# Approximate values from a learned model for real and hypothetical materials

CrSbSe in P21/c, Ni on Se's site / ML-r²SCAN+rVV10 with HSE06 band edges (remark: further charges may be stable) / (+1/0) level relative to the valence band maximum 0.22 eV